A fitted model's guesses for known or invented materials (not simulated directly)

Crystal	Symmetry	System	Functional	Remark	E(+/0) - E_VBM [eV]
BaAl2ON2	Pca21	N vacancy	ML-DD-RSH-CAM	further charges may be stable	4.02
monoclinic In4SnSe7	#7	In-on-Sn antisite defect	ML-r²SCAN+rVV10 with HSE06 band edges	further charges may be stable	1.01
monoclinic Cd7NbSi4O17F	#7	vacant F site	ML-r²SCAN with HSE06 band edges	further charges may be stable	3.75
triclinic ordered HfMg0.5Cd0.5O3	#2	Fe at the Mg position	ML-r²SCAN with HSE06 band edges	further charges may be stable	3.10
orthorhombic Sr2MgAs2	#36	La at the Sr position	ML-r²SCAN+rVV10 with HSE06 band edges	further charges may be stable	1.81
cubic KZnF3	#221	vacant F site	ML-DD-RSH-CAM	further charges may be stable	7.82
rhombohedral BiAsSe3	#148	Se self-interstitial	ML-r²SCAN+rVV10 with HSE06 band edges	further charges may be stable	0.34
monoclinic ordered CuInSe1.5S0.5	#5	Cl at the S position	ML-r²SCAN with HSE06 band edges	further charges may be stable	0.88
monoclinic ZrMo2O8	#12	Br at the O position	ML-hybrid DFT (HSE06)	further charges may be stable	3.36
FrMgF3	P63/mmc	interstitial Mg	ML-hybrid DFT (HSE06)	further charges may be stable	7.81
orthorhombic Ag2O3	#43	Li in an interstitial position	ML-r²SCAN with HSE06 band edges	further charges may be stable	1.72
Zn3BeTe4	P-43m	Li on Zn's site	ML-r²SCAN+rVV10 with HSE06 band edges	further charges may be stable	0.01
AgB2AsTe2	I-4m2	Te on As's site	ML-r²SCAN+rVV10 with HSE06 band edges	further charges may be stable	0.81
monoclinic Ba3LaAlGeO8	#4	O self-interstitial	ML-r²SCAN with HSE06 band edges	further charges may be stable	0.87
orthorhombic Sr2CaP2	#72	O at the P position	ML-r²SCAN+rVV10 with HSE06 band edges	further charges may be stable	1.18
orthorhombic Mg2InSbN4	#31	Al at the Mg position	ML-r²SCAN with HSE06 band edges	further charges may be stable	2.21